Surrogate-model predictions

Task: estimate the estimated r²SCAN+rVV10 result for NbB(111) (Cmcm) covered by HoTl(100) (Pm-3m).
Answer: ideal work of separation (W_sep) 3.46 J/m2

Task: estimate the estimated r²SCAN+rVV10 result for PdF4(010) (Fdd2) covered by La4Ti3O12(01-12) (R-3).
Answer: ideal work of separation (W_sep) 1.79 J/m2

Task: estimate the estimated r²SCAN+rVV10 result for CdS(110) (F-43m) covered by NaTmS2(10-14) (R-3m).
Answer: ideal work of separation (W_sep) 0.64 J/m2

Task: estimate the estimated r²SCAN+rVV10 result for Fd-3m MgAl2O4(100) on Fm-3m NaCl(100).
Answer: ideal work of separation (W_sep) 0.79 J/m2

Task: estimate the estimated r²SCAN+rVV10 result for Im-3m Fe(111) on Pnma YAlO3(100) (remark: this method failed a lab check: work of separation).
Answer: ideal work of separation (W_sep) 1.36 J/m2

Task: estimate the estimated r²SCAN+rVV10 result for La2O2Se(0001) (P-3m1) covered by TiSi2(001) (Fddd) (remark: this method failed a lab check: work of separation).
Answer: ideal work of separation (W_sep) 1.43 J/m2

Q: What does estimated r²SCAN+rVV10 give for Re(0001) bonded to InTaO4(−111) (remark: this method failed a lab check: a work of adhesion's change between two substrates)?
A: The separation work is 1.54 J/m2.

Q: What does estimated r²SCAN+rVV10 give for BaSe(100) (Fm-3m) covered by CaTi2O4(001) (Cmcm) (remark: this method failed a lab check: work of separation)?
A: The ideal work of separation (W_sep) is 1.17 J/m2.

Task: estimate the estimated r²SCAN+rVV10 result for In(001) (I4/mmm) covered by Ni3Si(100) (Pm-3m).
Answer: ideal work of separation (W_sep) 3.33 J/m2

Q: What does estimated r²SCAN+rVV10 give for TaC(100) (Fm-3m) covered by Mo2GaC(10-10) (P63/mmc)?
A: The ideal work of separation (W_sep) is 1.86 J/m2.

Q: What does estimated r²SCAN+rVV10 give for Ru(0001) bonded to polar orthorhombic hafnia-type HfO2(110) (remark: this method failed a lab check: a work of adhesion's change between two substrates)?
A: The separation work is 1.99 J/m2.

Task: estimate the estimated r²SCAN+rVV10 result for CuAl(11-2) (C2/m) covered by WSi2(101) (I4/mmm).
Answer: ideal work of separation (W_sep) 2.92 J/m2

Q: What does estimated r²SCAN+rVV10 give for Mo3Si(110) (Pm-3n) covered by MoC(10-10) (P-6m2)?
A: The ideal work of separation (W_sep) is 4.95 J/m2.

Q: What does estimated r²SCAN+rVV10 give for Ir(001) bonded to PdSi(111) (remark: this method has passed no lab check, and failed one on pairs that react)?
A: The separation work is 4.66 J/m2.

Task: estimate the estimated r²SCAN+rVV10 result for I4/mcm Ta2Si(101) on Pm-3m AuZn(100).
Answer: ideal work of separation (W_sep) 3.45 J/m2

Task: estimate the estimated r²SCAN+rVV10 result for PbTiO3(100) (P4mm) covered by BaZnF4(010) (Cmc21).
Answer: ideal work of separation (W_sep) 1.11 J/m2

Task: estimate the estimated r²SCAN+rVV10 result for Ba2PbO4(112) (I4/mmm) covered by Pt3Ge2(001) (Pnma) (remark: this method failed a lab check: work of separation).
Answer: ideal work of separation (W_sep) 1.29 J/m2

Task: estimate the estimated r²SCAN+rVV10 result for Pd3Sn(100) (Pm-3m) covered by Cu3Al(021) (Pmmn).
Answer: ideal work of separation (W_sep) 3.52 J/m2

Q: What does estimated r²SCAN+rVV10 give for IrGe4(10-10) (P3121) covered by NbN(100) (Fm-3m)?
A: The ideal work of separation (W_sep) is 1.6 J/m2.

Q: What does estimated r²SCAN+rVV10 give for CoAl(110) bonded to Mo2N(001) (remark: this method has passed no lab check, and failed one on pairs that react)?
A: The separation work is 3.49 J/m2.

Q: What does estimated r²SCAN+rVV10 give for PbO(100) (Pbcm) covered by Be(10-11) (P63/mmc) (remark: this method failed a lab check: work of separation)?
A: The ideal work of separation (W_sep) is 0.44 J/m2.

Task: estimate the estimated r²SCAN+rVV10 result for IrO2(100) (P42/mnm) covered by ErAs(100) (Fm-3m).
Answer: ideal work of separation (W_sep) 2.52 J/m2

Q: What does estimated r²SCAN+rVV10 give for Ga2O3(10-11) (R-3c) covered by ZrRu(100) (Pm-3m) (remark: this method failed a lab check: work of separation)?
A: The ideal work of separation (W_sep) is 3.56 J/m2.

Q: What does estimated r²SCAN+rVV10 give for Li(110) (Im-3m) covered by Ta2Si(112) (I4/mcm)?
A: The ideal work of separation (W_sep) is 2.16 J/m2.

Q: What does estimated r²SCAN+rVV10 give for CaCN2(11-20) (R-3m) covered by In(110) (I4/mmm) (remark: this method failed a lab check: work of separation)?
A: The ideal work of separation (W_sep) is 0.52 J/m2.

Q: What does estimated r²SCAN+rVV10 give for P-3m1 Sc2C(01-11) on I41/a CaMoO4(101) (remark: this method failed a lab check: work of separation)?
A: The ideal work of separation (W_sep) is 1.6 J/m2.

Q: What does estimated r²SCAN+rVV10 give for CdS(11-20) (P63mc) covered by SiO2(110) (I-42d)?
A: The ideal work of separation (W_sep) is 0.94 J/m2.

Task: estimate the estimated r²SCAN+rVV10 result for BaMg2Bi2(0001) (P-3m1) covered by MoO2(100) (P42/mnm) (remark: this method failed a lab check: work of separation).
Answer: ideal work of separation (W_sep) 0.95 J/m2

Q: What does estimated r²SCAN+rVV10 give for BaHCl(001) (P4/nmm) covered by ThOS(001) (P4/nmm)?
A: The ideal work of separation (W_sep) is 0.28 J/m2.

Q: What does estimated r²SCAN+rVV10 give for Zr2Si(001) (I4/mcm) covered by FeCo(110) (Pm-3m)?
A: The ideal work of separation (W_sep) is 4.05 J/m2.

Task: estimate the estimated r²SCAN+rVV10 result for BiO2(100) (C2/c) covered by ZnS(100) (F-43m).
Answer: ideal work of separation (W_sep) 1.43 J/m2

Q: What does estimated r²SCAN+rVV10 give for ZrGe(010) (Pnma) covered by Li(110) (Im-3m)?
A: The ideal work of separation (W_sep) is 1.75 J/m2.